Estimated by a model fitted to DFT

According to estimated HSE06, the Cd_In-Se_O pair in bixbyite In2O3 (Ia-3) (remark: shallow levels aren't counted) has a thermodynamic +3/+1 level above the valence band of 1.23 eV.

According to surrogate HSE06, a C_i interstitial beside substitutional F on the S sublattice in bulk 2H-MoS2 (remark: shallow levels aren't counted) has a transition level above valence band (0/-1) of 1.12 eV.

At the ML-predicted HSE06 level, Ti in place of one Ga atom next to W on the Ga site in β-Ga2O3 (remark: shallow levels aren't counted) shows a position of the +4/+3 level above the VBM of 1.5 eV.

According to surrogate HSE06, Cl on Se's site next to Zr on W's site in bulk 2H-WSe2 (remark: shallow levels aren't counted) has a ε(0/-1) referenced to the valence band edge of 0.16 eV.

According to ML-HSE06, Bi on C's site next to Sc on C's site in 4H-SiC (remark: shallow levels aren't counted) has a ε(+2/+1) referenced to the valence band edge of 1.06 eV.

According to ML-estimated HSE06, the Fe_i defect next to Al at a site normally held by Hf in monoclinic HfO2 (remark: shallow levels aren't counted) has a ε(0/-1) above the valence band maximum of 4.03 eV.

At the surrogate HSE06 level, one P atom in place of a host Al atom next to substitutional Be on the Al site in sapphire (Al2O3) (remark: shallow levels aren't counted) shows a +2/+1 ionization level above the VBM of 0.39 eV.

At the estimated HSE06 level, a nearest-neighbor pair of a Mn atom occupying a Ga site and Fe on the Ga site in wurtzite GaN (remark: shallow levels aren't counted) shows a E(+1/0) − E_VBM of 0.92 eV.

According to ML-HSE06, Ti substituting for B beside a Na_B substitution in bulk hexagonal BN (remark: shallow levels aren't counted) has a 0/-1 level, VBM-referenced of 2.02 eV.

At the ML-predicted HSE06 level, one F atom in an interstitial position directly beside the Ga-on-As substitution in zinc-blende GaAs (F-43m) (remark: shallow levels aren't counted) shows a E(-2/-3) − E_VBM of 1.26 eV.

At the ML-HSE06 level, Cr on the Si sublattice paired with the Na interstitial at nearest-neighbour distance in silicon (remark: shallow levels aren't counted) shows a transition level above valence band (+2/+1) of 0.06 eV.

According to ML-estimated HSE06, the Cl_i defect adjacent to a single H interstitial in wurtzite AlN (P63mc) (remark: shallow levels aren't counted) has a position of the 0/-2 level above the VBM of 4.13 eV.

According to ML-HSE06, Ba on Sn's site next to Ga on Sn's site in rutile SnO2 (P42/mnm) (remark: shallow levels aren't counted) has a position of the -2/-3 level above the VBM of 2.16 eV.

According to estimated HSE06, a complex of W replacing a Zr atom and a Li interstitial in monoclinic ZrO2 (remark: shallow levels aren't counted) has a +1/0 ionization level above the VBM of 4.5 eV.

According to surrogate HSE06, the Mn_Si-P_Si complex in zinc-blende SiGe (an ordered alloy) (remark: shallow levels aren't counted) has a ε(+1/0) referenced to the valence band edge of 0.3 eV.

According to ML-HSE06, Y on the La sublattice immediately neighbouring P substituting for La in A-type La2O3 (remark: shallow levels aren't counted) has an energy of the -2/-3 transition above the valence band top of 4.78 eV.